# Machine-learning estimates for real and hypothetical materials (not calculations)

BaMg$_3$TeSe$_4$ [No. 1] was studied in ML-r2SCAN+rVV10, where its direction-averaged phonon thermal conductivity of the isotopically pure crystal at 300 K from the Boltzmann transport equation with r2SCAN equals 0.85 W/m·K.

Within ML-r2SCAN, SnGeSi2 [I-42d] (at 300 K) is found to have an isotopically pure lattice thermal conductivity of 70 W/m·K.

Within ML-r2SCAN+rVV10, Hg$_3$BeS$_4$ [No. 215] (absolute temperature 300 K) is found to have an isotopically pure lattice thermal conductivity of 0.66 W/m·K.

Ga$_4$AlO$_4$Cl [No. 9] was studied in ML-r2SCAN, where its direction-averaged phonon thermal conductivity of the isotopically pure crystal at 300 K from the Boltzmann transport equation with r2SCAN equals 3.5 W/m·K.